Surrogate-model predictions

ML-estimated HSE predicts that B on Cu's site next to interstitial Li in Cu2O (Pn-3m) has a binding energy (positive if they attract) (B_Cu(0) + Li_i(+1) → B_Cu–Li_i(+1)) of 0.42 eV.